# Neural-network predictions for possibly hypothetical materials

When a Pd atom occupying a Mg lattice site (Pd<sub>Mg</sub>) in CdMg<sub>3</sub>Te<sub>4</sub> in P-43m, No. 215 is calculated with an ML model of the study of a defect (r2SCAN+rVV10, against HSE06's band edges, with one trapped carrier's self-interaction removed) (remark: further charges may be stable), the formation energy of the defect with the Fermi level at mid-gap, under growth conditions that favour it is 1.43 eV. When a missing P atom (v<sub>P</sub>) in FePS in P2<sub>1</sub>/c, No. 14 (growth conditions giving the lowest defect formation energy) is calculated with ML-r2SCAN with HSE06 band edges (remark: further charges may be stable), the energy of defect formation with the Fermi level at the gap centre is 2.42 eV. When a missing B atom (v<sub>B</sub>) in CuBSe<sub>2</sub> in I-42d, No. 122 (growth conditions giving the lowest defect formation energy) is calculated with ML-r2SCAN with HSE06 band edges (remark: further charges may be stable), the energy of defect formation with the Fermi level at the gap centre is -0.19 eV. When a Mg atom occupying an Al lattice site (Mg<sub>Al</sub>) in AlLi<sub>5</sub>O<sub>4</sub> in Pbca, No. 61 (growth conditions giving the lowest defect formation energy) is calculated with ML-r2SCAN with HSE06 band edges (remark: further charges may be stable), the energy of defect formation with the Fermi level at the gap centre is 0.23 eV.